Values estimated by a neural network for possibly hypothetical materials.

When a dilute Mn solute in Ti (P63/mmc) is calculated with ML-r2SCAN, the impurity solution energy relative to its pure element is 0.12 eV. We ran ML-r2SCAN on Mg$_{15}$Ga$_{9}$Co$_{2}$Ir$_{2}$Pb$_{6}$ (Cm) and found that its plasma frequency is 2.86 eV. We ran ML-r2SCAN with HSE06 band edges on Mg at the Tb position (MgTb) in BaTbGaO$_{4}$ (barium terbium gallium oxide) (P2$_{1}$2$_{1}$2$_{1}$) (remark: further charges may be stable; 4f levels left out) and found that its charge-state transition level (0/1-) referenced to the VBM is 1.22 eV. We ran ML-r2SCAN+rVV10 on the (112) surface of (CrF2)(IF5) (I4/m) and found that its IP is 8.56 eV. We ran ML-r2SCAN on Ca$_{4}$H$_{4}$I$_{3}$Cl$_{9}$ (P1) and found that its average electron effective mass is 1.67 m₀. We ran ML-r2SCAN with HSE06 band edges on a film of CoGa$_{3}$ on AlGaN$_{2}$ (10-10) (remark: this method failed a lab check) and found that its electron Schottky barrier is 1.85 eV. We ran ML-r2SCAN on CaMnCoNbN$_{4}$(101) (P-42$_{1}$m) and found that its surface energy σ is 1.39 J m⁻². When YbB$_{2}$C(10-11) (R-3m) is calculated with ML-r2SCAN, the E$_{vac}$ − E$_{F}$ is 2.80 eV. We ran ML-HSE06 on LiSnSi$_{7}$ (lithium tin silicide) (P-43m) and found that its enthalpy of formation is 0.05 eV per atom. When non-crystalline Hf$_{0.58}$Mg$_{0.21}$Ba$_{0.21}$O$_{x}$N$_{y}$ (N/(N+O) = 0.5) is calculated with ML-r2SCAN+rVV10 (remark: a learned potential made the glass), the E is 101 GPa. When Sr$_{3}$As$_{4}$ (010) deposited on BaMg$_{2}$As$_{2}$ (10-11) is calculated with ML-r2SCAN+rVV10 (remark: this method failed a lab check), the work of separation (WoS) is 0.67 J m⁻². When Cu$_{13}$Ru$_{3}$ intermetallic (Amm2) is calculated with ML-r2SCAN, the enthalpy of formation is 0.12 eV per atom.